Surrogate-model predictions

4H-SiC [P63mc, #186], cobalt incorporated on the carbon sublattice neighboring germanium incorporated on the silicon sublattice by surrogate HSE06 -> association energy (isolated defects minus complex) for neutral pair from neutral constituents 0.17 eV
w-AlN, strontium incorporated on the aluminum sublattice neighboring a hydrogen interstitial by ML-HSE06 -> association energy (isolated defects minus complex) for neutral pair from neutral constituents 4.57 eV
rhombohedral Al2O3 [R-3c, #167], diffusion of interstitial sulfur, corundum, q=0 by ML-HSE06 -> migration barrier 1.52 eV
monoclinic HfO2, molybdenum incorporated on the hafnium sublattice neighboring a vanadium interstitial by ML-HSE06 (remark: shallow levels aren't counted) -> triple donor level (2+/3+) above Ev 2.65 eV